Output of a DFT surrogate

[ML-r2SCAN+rVV10] Ti (112̄0)–1L-phosphorene interface: W_ad (unrelaxed) = 6.99 J/m²
[ML-r2SCAN+rVV10] KHC₂O₄ (space group P2₁/c): effective mass (holes) = 9.9 m0
[ML-r²SCAN] Hf₃Fe₃Ge₂Si (space group P6̄2m): predicted bandgap energy = 0.00 eV
[ML-r²SCAN] KLi₂As₃O₉ (space group P6₃22): static dielectric constant ε_0 = 7.4
[ML-r²SCAN] CaHfIr (space group P4/nmm): B_0 = 72 GPa
[ML-r2SCAN+rVV10] amorphous Ta–Zr–Hf–Lu–O (15.9 at.% Ta, 7.8 at.% Zr, 5 at.% Hf, 2.5 at.% Lu and 68.9 at.% O) (remark: a learned potential made the glass): Young's modulus = 112 GPa
[ML-r²SCAN] GdAu₃O₆ (space group Pmmn): formation enthalpy = -1.07 eV atom⁻¹
[ML-r2SCAN+rVV10] GaSbS (space group Pbam), (100) surface, from the bulk band edges: ionization potential (IP) = 5.34 eV
[ML-r2SCAN+rVV10] Ag2CdGeO4 (space group Pc) (remark: without LO-TO splitting): highest phonon wavenumber at q = 0 (without LO–TO splitting) = 751 cm^-1
[ML-r2SCAN+U] CoFeSi₂O₆ (space group Aem2): G = 46.5 GPa
[ML-BEEF-vdW, on RPBE's structures] (010) Cr₂Hf₃Se₈ surface (space group P1̄): BEEF-vdW hydrogen adsorption energy E_ads = 0.28 eV
[ML-r2SCAN+rVV10 with HSE06 band edges] tetragonal Hf₃Te₂ (001) deposited on cubic PbSe (100) (remark: this method failed a lab check): n-type Schottky barrier = 0.00 eV
[ML-r2SCAN+rVV10] Sb (0001) coating on YF₃ (010) (remark: this method failed a lab check): ideal work of separation = 0.21 J/m²
[ML-r2SCAN+rVV10 with HSE06 band edges] orthorhombic Bi₂TeO₆ (010)/orthorhombic BaGeO₃ (001) heterojunction, fit 2: E_v(film) - E_v(substrate) = 0.91 eV
[ML-r2SCAN+rVV10] Tl (space group Fm3̄m): B_0 = 35.9 GPa
[ML-r²SCAN] Pt₂AuZn₅ (space group I4/mmm), neutral Au vacancy defect (Vac_{Au}), Au-rich conditions: defect formation energy = 0.72 eV
[ML-r2SCAN+rVV10] (100) KDyCdTe₃ surface (space group Cmcm), from the bulk band edges (remark: 4f levels left out): ionization potential (IP) = 4.84 eV
[ML-r2SCAN+U] CoTeO3 (space group Pnma): electron effective mass = 4.0 m0
[ML-r2SCAN+rVV10 with HSE06 band edges] Rh (001) coating on K-ended KMgF₃ (001): n-type Schottky barrier = 5.71 eV
[ML-HSE06+SOC] interface of GaAs₁₋ₓSbₓ (x = 0.5625) with InₓAl₁₋ₓAs (x = 0.3125), (001) orientation, at the in-plane lattice constant of In₀.₂₅Al₀.₇₅As (remark: this method failed a lab check): E_v(first layer) - E_v(second layer) = 0.95 eV
[ML-r2SCAN+U] FrMnBi₂S₂O₁₁ (space group P4/nmm): effective mass (holes) = 4.5 m0
[ML-r²SCAN] (201̄) Nb₂PtTe₆ surface (space group C2/m): surface energy per unit area = 0.08 J/m²
[ML-r2SCAN+rVV10] CuAu(101) on LiAlO2(100) (γ-LiAlO2 structure) (remark: this method failed a lab check): ideal work of separation = 0.55 J/m²
[ML-r2SCAN+rVV10] amorphous B–W–Zr–Si–O–N (33 at.% B, 4.1 at.% W, 2.4 at.% Zr, 1.2 at.% Si, 39.7 at.% O and 19.6 at.% N) (remark: a learned potential made the glass): ΔE_f = -1.97 eV atom⁻¹
[ML-r²SCAN] NdGeTaO6 (space group P31m) (remark: 4f levels left out): predicted bandgap energy = 4.13 eV
[an ML model of a dielectric-dependent hybrid+SOC] β-Al1.25In0.5Ga0.25O3/β-Ga2O3 on β-Al1.25In0.25Ga0.5O3(−201) (remark: this method failed a lab check): E_c(second layer) - E_c(first layer) = -0.59 eV
[ML-r2SCAN+rVV10] Ca₈As₅Cl (space group I4̄): electron effective mass = 1.08 m0
[ML-r2SCAN with HSE06's shift] amorphous Si–Mg–O–N (30.1 at.% Si, 12.9 at.% Mg, 24.5 at.% O and 32.5 at.% N) (remark: a learned potential made the glass; this method failed a lab check): predicted optical gap E_opt from Tauc extrapolation = 4.93 eV
[ML-r²SCAN] RhGeS (space group P2₁/c): clamped-ion dielectric permittivity ε(∞) = 20.8
[ML-r²SCAN] Cr5SnSc8 (space group Cm): Drude plasma energy ħΩ_p = 1.26 eV
[an ML model of the study of adsorption in HSE06+D4 (starting from r2SCAN's structures)] (100) Nb₄CN₂ surface (space group C2/m): HSE06-D4 adsorption energy of CO = -2.79 eV
[ML-GGA-PBEsol] EuCu5 (space group P6/mmm): electron-phonon resistivity at 300 K = 9.3 micro-ohm cm